# ML estimates for real and hypothetical materials (not calculations)

With ML-r²SCAN+rVV10 with HSE06 band edges, we obtain for a β′-NbRu(101) contact on rhombohedral InSe(0001), lattice match 2 (remark: this method failed a lab check) an electron barrier of 0.59 eV.